ML-r2SCAN on a learned potential's paths predicts that migration of the sulfur vacancy in cadmium sulfide (#225) (ion charge: -2, path: the easiest) has a migration barrier of 1.11 eV.
ML-r2SCAN on a learned potential's paths gives migration of the hydrogen vacancy in CeFeSnH (#62) (path: the easiest) a migration barrier of 0.91 eV.
ML-HSE06 on a learned potential's paths gives migration of the yttrium vacancy in pyrochlore Y2Mn2O7 (ion charge: 3, path: the easiest) a migration barrier of 2.87 eV.
ML-r2SCAN on a learned potential's paths gives migration of the oxygen vacancy in Li4YbLu3Mo8O32 (#14) (ion charge: -2, path: the easiest) a migration barrier of 0.88 eV.
ML-r2SCAN+U on a learned potential's paths predicts that migration of the barium vacancy in barium magnesium fluoride (#9) (ion charge: 2, path: the easiest) has a migration barrier of 1.87 eV.
ML-HSE06 on a learned potential's paths predicts that O migration by the vacancy mechanism in PdSc3O6 (R-3) (charge: -2, path: the easiest) has a migration barrier of 0.99 eV.
ML-HSE06 on a learned potential's paths gives diffusion of interstitial barium in BaIn2O4 (#182) (ion charge: 2, path: the easiest) a migration barrier of 0.56 eV.
ML-HSE06 on a learned potential's paths predicts that diffusion of interstitial magnesium in MgCdZnO3 (#156) (ion charge: 2, path: the easiest) has a migration barrier of 0.96 eV.
ML-r2SCAN on a learned potential's paths gives migration of the indium vacancy in In6TeO12 (#148) (ion charge: 3, path: the easiest) a migration barrier of 2.09 eV.
ML-HSE06 on a learned potential's paths predicts that diffusion of interstitial barium in Ba2YVS6 (#12) (ion charge: 2, path: the easiest) has a migration barrier of 0.60 eV.
ML-r2SCAN+rVV10 on a learned potential's paths gives migration of the tellurium vacancy in Se5Te6 (#164) (path: the easiest) a migration barrier of 0.99 eV.
ML-r2SCAN on a learned potential's paths predicts that migration of the magnesium vacancy in Mg2ZnS3 (#15) (ion charge: 2, path: the easiest) has a migration barrier of 0.95 eV.